Approximate values: calculated results with some random noise added.

In this work, the segregation energy E_seg from the GaN interior for C incorporated on the N sublattice at the In0.25Ga0.75N-on-GaN(0001) interface (2.85×10¹⁴ per cm²) at the approximate HSE06 level is -0.21 eV.
For the segregation energy E_seg from the In0.5Ga0.5As interior for Zn replacing Ga or In at the interface of In0.5Ga0.5As grown on InP(001) (1.43×10¹⁴ per cm²), the approximate HSE06 value is about 0.0 eV.
Property: segregation energy E_seg from the In0.5Al0.5P interior; system: Sb incorporated on the P sublattice at the In0.5Al0.5P-on-In0.5Ga0.5P(001) interface (1.55×10¹⁴ per cm²); approximate HSE06 value: -0.1 eV.
Note on Bi incorporated on the N sublattice at the In0.25Ga0.75N-on-GaN(0001) interface (0.95×10¹⁴ per cm²): segregation energy E_seg from the In0.25Ga0.75N interior with approximate r2SCAN is 0.09 eV.
The approximate r2SCAN functional places the segregation energy E_seg from the InP interior for Ge replacing Al or In at the interface of In0.5Al0.5As grown on InP(001) (0.72×10¹⁴ per cm²) at about -0.06 eV.
The dopant segregation energy (interface minus Ge bulk) that approximate HSE06 assigns to interstitial fluorine at the interface of GaAs grown on (001)-oriented germanium (1.55×10¹⁴ per cm²) is -0.50 eV.
